Machine-learning estimates for real and hypothetical materials (not simulated directly).

Calculations on non-crystalline SiAlTiO<sub>x</sub>N<sub>y</sub> (Si:Al:Ti = 67:24:9, O:N = 76:24) with an ML model of a learned potential yield a density of 2.6 g cm⁻³.

Calculations on non-crystalline SiTaAlO<sub>x</sub>N<sub>y</sub> (Si:Ta:Al = 47:45:8, O:N = 65:35) with an ML model of a learned potential yield a density of 5.1 g cm⁻³.

Calculations on non-crystalline GeSrMgO<sub>x</sub>N<sub>y</sub> (Ge:Sr:Mg = 46:44:10, O:N = 64:36) with an ML model of a learned potential yield a density of 4.2 g cm⁻³.

With an ML model of a learned potential, we obtain for amorphous Si52Th48 oxynitride with 27% N a density of 4.6 g cm⁻³.